| crystal | space group | system | method | E_f [eV] |
|---|---|---|---|---|
| BaFe₂Sn₂ | I4/mmm | neutral iron-site vacancy, Fe-rich | ML-DFT (r2SCAN) | 0.26 |
| Sr3Nb16O23 | Cmmm | neutral Nb vacancy, Nb-rich | ML-DFT (r2SCAN) | 1.87 |